A fitted model's guesses for real and hypothetical materials.

## hexagonal tungsten molybdenum oxide (WMo₂O₇) (P6₃)
ML-r²SCAN+rVV10 shifted to the HSE06 gap results
Δn at 589 nm: 0.66

## orthorhombic Ca-Pt-Au compound CaPtAu (Imma)
ML-r²SCAN results
minimum Drude plasma frequency over polarization directions: 3.77 eV